A fitted model's guesses (not first-principles results)

Calculations on AgZnAsO4 (I-4) with ML-r²SCAN shifted to the HSE06 gap yield an α_dir(589 nm) of 0 per μm. With ML-r²SCAN shifted to the HSE06 gap, we obtain for SnZnBi2O6 (#14) an α_dir(589 nm) of 0 per μm. Calculations on SeO3 (#19) with ML-r²SCAN shifted to the HSE06 gap yield an α_dir(589 nm) of 0 per μm. With ML-r²SCAN shifted to the HSE06 gap, we obtain for TiCr2K2S6 (#12) an α_dir(589 nm) of 5 per μm. With ML-r²SCAN+U shifted to the HSE06 gap, we obtain for WCo2Sr3O9 (#1) an α_dir(589 nm) of 0 per μm. With ML-r²SCAN shifted to the HSE06 gap, we obtain for Pd2FeF11 (#140) an α_dir(589 nm) of 0 per μm. Calculations on Sr8Sb4SeS (I-4) with ML-r²SCAN+rVV10 shifted to the HSE06 gap yield an α_dir(589 nm) of 6 per μm. With ML-r²SCAN shifted to the HSE06 gap, we obtain for LiAgS (#62) an α_dir(589 nm) of 0 per μm. Calculations on Sn2H6C6SO6 (#14) with ML-r²SCAN+rVV10 shifted to the HSE06 gap yield an α_dir(589 nm) of 0 per μm. With ML-r²SCAN+rVV10 shifted to the HSE06 gap, we obtain for SnYTlS4 (#11) an α_dir(589 nm) of 0 per μm. Calculations on SnAl2S (#122) with ML-r²SCAN shifted to the HSE06 gap yield an α_dir(589 nm) of 3 per μm. Calculations on SrLuAgTe3 (P21/m) with ML-r²SCAN+rVV10 shifted to the HSE06 gap yield an α_dir(589 nm) of 1 per μm. Calculations on FeSrO4 (#14) with ML-r²SCAN shifted to the HSE06 gap yield an α_dir(589 nm) of 0 per μm. With ML-r²SCAN shifted to the HSE06 gap, we obtain for AlLa3O3N2 (#62) an α_dir(589 nm) of 0 per μm. Calculations on VTaO5 (#9) with ML-r²SCAN+U shifted to the HSE06 gap yield an α_dir(589 nm) of 0 per μm. Calculations on C23H14O (P-1) with ML-r²SCAN+rVV10 shifted to the HSE06 gap yield an α_dir(589 nm) of 0 per μm.